Estimates for ideal, clean interfaces

CuAu(101) on O-ended PdCoO2(0001) (delafossite structure) | ML-estimated r2SCAN+rVV10 (remark: this method has passed no lab check, and failed one on pairs that react) | work of separation: 2.68 J/m²